Crystal  Functional  Remark  Work of separation [J/m²]
monoclinic MnPS3 (001)/cubic TiC (100)  ML-r2SCAN+rVV10  this method failed a lab check  0.4
ε-GaSe (0001)/orthorhombic InGaN2 (100) [wurtzite (11-20)]  ML-r2SCAN+rVV10  this method failed a lab check  0.4
P63/mmc Ti(0001) on I-42d AgAlSe2(101)  ML-r2SCAN+rVV10  this method failed a lab check  2.4
413 MAX phase AlTi4N3 (0001)/hexagonal MoS2 (0001)  ML-r2SCAN+rVV10  this method failed a lab check  2.4